Throughout this document, values are a machine-learned model's estimates of what the named functional would produce, not calculations or measurements. Some random noise has been added.

At the ML-predicted DFT (r2SCAN) level, the bulk-to-interface transfer energy (dopant energy at the best interface site minus that in the semiconductor) for the Ti2In5/Si(100) interface with the zinc interstitial (remark: an idealized interface) is -2.4 eV.
The value we adopt for the ML-predicted hybrid DFT (HSE06) interstitial detachment energy (cost of moving the added interstitial far from the cluster, all species neutral) of interstitial fluorine added to a dopant-vacancy complex of composition Sn2V in diamond cubic Si (Fd3̄m) is about 2.2 eV.
The value we adopt for the ML-predicted r²SCAN+rVV10 interfacial work of separation of the interface between Cd(0001) and NiGe(111) (MnP type) containing carbon at an areal density of 4.9 nm^-2 (remark: this method has passed no lab check, and failed one on pairs that react) is 0.47 J/m^2.
Going by ML-predicted hybrid DFT (HSE06), the binding energy E_b (energy released on pairing) for neutral defects for the Co_Ge–Ruᵢ pair in diamond-cubic germanium (Fd3̄m) should be about 1.6 eV.
With ML-predicted hybrid DFT (HSE06), the sequential binding energy (energy with which the preformed neutral cluster holds one further neutral interstitial) for germanium containing the S_i defect attached to a vacant site bordered by two Al in substitutional positions is about 5.0 eV.
If ML-predicted DFT (r2SCAN) is used for an interface between HfSi (FeB type) and SiGe(100) containing a single zinc atom replacing Si (remark: an idealized interface), the resulting interfacial segregation energy is -1.4 eV.
